Estimated by a model fitted to DFT

- β-Ga2O3 (C2/m), C_O-K_i complex: estimated HSE06 Fermi-level-dependent binding energy at the host's own trapped hole's level -1.71 eV
- ferroelectric orthorhombic HfO2, Fe_Hf-Sn_Hf complex: estimated HSE06 binding energy (positive if they attract) (Fe_Hf(-2) + Sn_Hf(0) → Fe_Hf–Sn_Hf(-2)) 0.12 eV